ML-r²SCAN+rVV10 gives a (0001)-oriented surface of Ba3As2S7 (space group P-6c2, no. 188) a surface energy σ of 0.40 J/m^2.